Estimates, from a fitted model

# ML-estimated bandgap [electron volts]; ML-estimated rigidity modulus [GPa]; ML-estimated heat of formation [eV per atom]; ML-estimated highest phonon frequency [cm⁻¹]; ML-estimated thermal conductivity [W m⁻¹ K⁻¹]
NaBi(CdO3)2: 2.26, 38.0, -1.2, 620, 3.0
Ba2Mg0.15Co0.85O4: 1.16, 34.0, -2.4, 710, 1.5
In0.3Pb0.7Te: 0.32, 21.0, -0.37, 50, 1.1
Al0.03Ga0.97P: 2.27, 54, -0.53, 400, 42
LiCu3TiS3.92O0.08: 2.19, 24.9, -0.9, 480, 2.3
HfO4Sn: 4.83, 96, -2.9, 780, 13
Cs0.96H0.04TaMoO6: 3.25, 39.0, -2.5, 1100, 1.6
YCu0.98Zn0.02O2: 3.56, 38.1, -2.7, 690, 5.9